Properties predicted by machine learning for real and hypothetical materials (not calculations):

LiNb2Si4 (I4/mmm, No. 139) by ML-r²SCAN -> solar absorptance α_s (opaque) 49.0 %
YPt3Al (P21/m, No. 11) by ML-r²SCAN -> solar absorptance α_s (opaque) 41.2 %
Y2MnSc (P4/mmm) by ML-r²SCAN -> solar absorptance α_s (opaque) 46.9 %
Mg5Pd10Si16 (F-43m, No. 216) by ML-r²SCAN -> solar absorptance α_s (opaque) 48.9 %
Li6TiZn8Au7 (Imm2, No. 44) by ML-r²SCAN -> solar absorptance α_s (opaque) 28.3 %
In3Fe10Co3Rh4 (P63/mmc) by ML-r²SCAN -> solar absorptance α_s (opaque) 38.2 %
HfZrAg2Cu2Rb2 (Immm) by ML-r²SCAN -> solar absorptance α_s (opaque) 51.2 %
Zr16Co3Si4Ru (P4/mmm) by ML-r²SCAN -> solar absorptance α_s (opaque) 40.6 %